Machine-learning estimates, not calculations

We ran ML-r2SCAN+rVV10 on P6_3/mmc Ta2AlC(0001) deposited on P6_3/mcm Hf5Ge3(10-10) and found that its W_sep is 4.79 J/m^2.

When Fm-3m Al(111) deposited on Fd-3m CoAl2O4(111) is calculated with ML-r2SCAN+rVV10 (remark: this method failed a lab check: work of separation), the W_sep is 1.51 J/m^2.

We ran ML-r2SCAN+rVV10 on Pmmn Ag3Sn(021) deposited on P2_12_12_1 Ag2SiO3(011) (remark: this method failed a lab check: work of separation) and found that its W_sep is 1.56 J/m^2.

We ran ML-r2SCAN+rVV10 on P6_3/mcm Hf5Ge3(10-10) deposited on Fm-3m LaH2(110) and found that its W_sep is 1.89 J/m^2.

We ran ML-r2SCAN+rVV10 on P4_2/mnm MgF2(110) deposited on F-43m ZrCoBi(100) and found that its W_sep is 0.58 J/m^2.

When Pnma SrZnO2(001) deposited on I4/mmm Bi2O2Te(101) is calculated with ML-r2SCAN+rVV10, the W_sep is 0.7 J/m^2.

We ran ML-r2SCAN+rVV10 on F-43m GaAs(100) deposited on P2_1/m ZrSe3(101) and found that its W_sep is 0.85 J/m^2.

When R-3m RbHoO2(10-14) deposited on P6_3/mmc MgMoN2(10-10) is calculated with ML-r2SCAN+rVV10, the W_sep is 1 J/m^2.